Calculated results with some random noise added

At the approximate HSE06 level, N in place of one C atom next to a N atom occupying a C site in 3C-SiC shows a Fermi-level-dependent binding energy at mid-gap of -0.76 eV.
At the approximate HSE06 level, Ta on Hf's site next to interstitial H in polar orthorhombic HfO2 shows a binding energy (positive if they attract) (Ta_Hf(0) + H_i(-1) → Ta_Hf–H_i(-1)) of 0.27 eV.
At the approximate HSE06 level, the first-neighbour pair formed by a single N vacancy and the Si monovacancy in beta-Si3N4 in P63/m shows a thermodynamic charge transition level (-1/-3) from the valence band of 2.4 eV.
At the approximate HSE06 level, a single Ge vacancy paired with Hf on the Ge sublattice at nearest-neighbour distance in alpha-quartz GeO2 in P3121 (remark: the host may rearrange around Hf_Ge–v_Ge(+1)) shows a thermodynamic +1/0 level above the valence band of 0.51 eV.